# Predictions of a model fitted to DFT

| crystal | symmetry | functional | phonon-limited resistivity at 300 K [μΩ cm] |
|---|---|---|---|
| LuAg3SnHg2 | Imm2 | ML-DFT-r2SCAN | 27 |